Output of a DFT surrogate for materials that may not exist (not simulated directly):

Ge8SSe7 (space group P-1) was studied in ML-r2SCAN and r2SCAN+rVV10, where its ε_inf equals 12.